| Formula | Symmetry | System | Theory | Remark | Transition level ε(0/1-) measured from the VBM [eV] |
|---|---|---|---|---|---|
| Ba2Zr7O16 | R-3, rhombohedral | Al_Zr | ML-r²SCAN with HSE06 band edges | further charges may be stable | 1.2 |
| AgBi2O3Cl | P2_1/m, monoclinic | O_Cl | ML-HSE06 | further charges may be stable | 0.5 |
| RhSbSe | P2_13, cubic | Pt_Se | ML-HSE06 | further charges may be stable | 0.7 |
| Li2HfS3 | C2/m | Hf on S's site | ML-r²SCAN+rVV10 with HSE06 band edges | further charges may be stable | 2.5 |
| CaSn(BO3)2 | R-3, rhombohedral | Be_B | ML-r²SCAN with HSE06 band edges | further charges may be stable | 1.9 |
| YCuO2 | R-3m | Zn on Cu's site | ML-r²SCAN with HSE06 band edges | further charges may be stable | 2.7 |
| Ba2GaNbO6 | Fm-3m | W on Nb's site | ML-r²SCAN with HSE06 band edges | further charges may be stable | 4.3 |
| MgSb2O6 | P-31m | O vacancy | ML-DD-RSH-CAM | further charges may be stable | 5.7 |
| Bi2Ge3O9 | P6_3/m, hexagonal | Pb_Bi | ML-r²SCAN with HSE06 band edges | further charges may be stable | 1.2 |
| ZnBr2 | P4_2/mnm, tetragonal | Te_Br | ML-r²SCAN with HSE06 band edges | further charges may be stable | 1.7 |
| YSc3O6 | C2/c, monoclinic | V_O | ML-HSE06 | further charges may be stable | 5.0 |
| AcTi5In7O22 | P1 | interstitial Ti | ML-r²SCAN with HSE06 band edges | further charges may be stable | 4.0 |
| CaMoO4 | P2_1/c, monoclinic | C_O | ML-r²SCAN with HSE06 band edges | further charges may be stable | 3.9 |
| Cs3Y(PO4)2 | P2_1, monoclinic | N_O | ML-HSE06 | further charges may be stable | 2.9 |
| GaGeO3 | P-31m | N on O's site | ML-HSE06 | further charges may be stable | 2.1 |
| NaLiRuNbO6 | Pc, monoclinic | Nb_i | ML-r²SCAN with HSE06 band edges | further charges may be stable | 2.2 |
| CdBe2Se3 | P1, triclinic | V_Be | ML-r²SCAN with HSE06 band edges | further charges may be stable | 0.7 |
| RuPSe | P2_1/c, monoclinic | N_Se | ML-HSE06 | further charges may be stable | 0.4 |
| wurtz-kesterite Ag2ZnSiS4 | - | Li_Zn | ML-r²SCAN with HSE06 band edges | further charges may be stable | 0.3 |
| In2Te3 | Cc, monoclinic | In_i | ML-DD-RSH-CAM | further charges may be stable | 1.5 |
| PbAu2F8 | P21/c | interstitial Au | ML-r²SCAN with HSE06 band edges | further charges may be stable | 3.2 |
| Y2W3O12 | Pbcn, orthorhombic | Cl_O | ML-r²SCAN with HSE06 band edges | further charges may be stable | 5.4 |
| YScPd2O5 | P6_3mc, hexagonal | Cu_Pd | ML-DD-RSH-CAM | further charges may be stable | 2.1 |
| LiBa3US6 | R-3c, rhombohedral | N_S | ML-r²SCAN with HSE06 band edges | further charges may be stable | 1.1 |